# Values estimated by a neural network for materials that may not exist (not simulated directly)

ML-r2SCAN+rVV10 run on amorphous Hf0.55Ti0.24Lu0.21O1.895 (remark: a learned potential made the glass) finished: density = 8.24 g/cm^3
ML-r2SCAN+rVV10 run on amorphous Zn0.74Sn0.2Ga0.06O1.23 (remark: a learned potential made the glass) finished: density = 5.88 g/cm^3
ML-r2SCAN+rVV10 run on amorphous Si76Zr12Ti12 oxide (remark: a learned potential made the glass) finished: density = 2.63 g/cm^3
ML-r²SCAN run on amorphous Cu0.43Te0.57 (remark: a learned potential made the glass) finished: density = 6.45 g/cm^3
ML-r2SCAN+rVV10 run on amorphous Sr0.36As0.27Se0.37 (remark: a learned potential made the glass) finished: density = 4.63 g/cm^3
ML-r2SCAN+rVV10 run on amorphous W85Lu10Sb5 oxide (remark: a learned potential made the glass) finished: density = 5.62 g/cm^3
ML-r2SCAN+rVV10 run on amorphous silicon aluminum barium boron oxynitride (Al/(Si+Al+Ba+B) = 0.24, Ba/(Si+Al+Ba+B) = 0.11, B/(Si+Al+Ba+B) = 0.11, N/(N+O) = 0.48) (remark: a learned potential made the glass) finished: density = 3.15 g/cm^3
ML-r2SCAN+rVV10 run on amorphous Sb13Ge6Te81 (remark: a learned potential made the glass) finished: density = 5.75 g/cm^3
ML-r2SCAN+rVV10 run on amorphous Al0.52Hf0.27Zr0.21O1.74 (remark: a learned potential made the glass) finished: density = 5.74 g/cm^3
ML-r2SCAN+rVV10 run on amorphous As0.23Sb0.18Se0.59 (remark: a learned potential made the glass) finished: density = 4.79 g/cm^3
ML-r2SCAN+rVV10 run on amorphous Zn64Sn24W12 oxide (remark: a learned potential made the glass) finished: density = 6.25 g/cm^3
ML-r²SCAN run on amorphous Fe69Zr31 (remark: a learned potential made the glass) finished: density = 7.30 g/cm^3
ML-r2SCAN+rVV10 run on amorphous Sn58Ga29W13 oxide (remark: a learned potential made the glass) finished: density = 6.31 g/cm^3
ML-r2SCAN+rVV10 run on amorphous silicon boron oxynitride (B/(Si+B) = 0.33, N/(N+O) = 0.32) (remark: a learned potential made the glass) finished: density = 2.30 g/cm^3
ML-r2SCAN+rVV10 run on amorphous Ta0.75Y0.12Si0.03Se0.1 (remark: a learned potential made the glass) finished: density = 12.96 g/cm^3
ML-r2SCAN+rVV10 run on amorphous B80Si11Ti9 oxide (remark: a learned potential made the glass) finished: density = 2.07 g/cm^3
ML-r2SCAN+rVV10 run on amorphous Al0.64Hf0.15Zr0.11Ca0.1O1.58 (remark: a learned potential made the glass) finished: density = 4.57 g/cm^3
ML-r2SCAN+rVV10 run on amorphous hafnium lanthanum oxynitride (La/(Hf+La) = 0.05, N/(N+O) = 0.35) (remark: a learned potential made the glass) finished: density = 9.75 g/cm^3
ML-r2SCAN+rVV10 run on amorphous Zn50Ga39Hf11 oxide (remark: a learned potential made the glass) finished: density = 5.97 g/cm^3
ML-r2SCAN+rVV10 run on amorphous Si58B25Ti13Ba4 oxide (remark: a learned potential made the glass) finished: density = 2.43 g/cm^3
ML-r2SCAN+rVV10 run on amorphous Al73Fe27 oxynitride with 39% N (remark: a learned potential made the glass) finished: density = 3.62 g/cm^3
ML-r2SCAN+rVV10 run on amorphous B0.71Sn0.29O1.645 (remark: a learned potential made the glass) finished: density = 3.51 g/cm^3
ML-r²SCAN run on amorphous Fe55B42C3 (remark: a learned potential made the glass) finished: density = 6.77 g/cm^3
ML-r2SCAN+rVV10 run on amorphous W0.35Si0.08Te0.57 (remark: a learned potential made the glass) finished: density = 8.06 g/cm^3
ML-r2SCAN+rVV10 run on amorphous hafnium yttrium oxynitride (Y/(Hf+Y) = 0.14, N/(N+O) = 0.23) (remark: a learned potential made the glass) finished: density = 9.16 g/cm^3
ML-r2SCAN+rVV10 run on amorphous Ta0.16As0.45Te0.16S0.23 (remark: a learned potential made the glass) finished: density = 5.52 g/cm^3
ML-r2SCAN+rVV10 run on amorphous (SiO₂)₀.₉₁₉(La₂O₃)₀.₀₅₉(Na₂O)₀.₀₂₂ (remark: a learned potential made the glass) finished: density = 2.75 g/cm^3
ML-r2SCAN+rVV10 run on amorphous Mo0.28Ge0.07Sb0.14Te0.51 (remark: a learned potential made the glass) finished: density = 6.14 g/cm^3
ML-r2SCAN+rVV10 run on amorphous Zn0.41In0.22Ga0.18Sn0.19O1.39 (remark: a learned potential made the glass) finished: density = 6.11 g/cm^3
ML-r2SCAN+rVV10 run on amorphous Sb0.3Te0.14Se0.56 (remark: a learned potential made the glass) finished: density = 5.28 g/cm^3
ML-r2SCAN+rVV10 run on amorphous Al0.6Hf0.26Si0.14O1.7 (remark: a learned potential made the glass) finished: density = 5.01 g/cm^3
ML-r2SCAN+rVV10 run on amorphous Ge16Sn8Te32As44 (remark: a learned potential made the glass) finished: density = 5.34 g/cm^3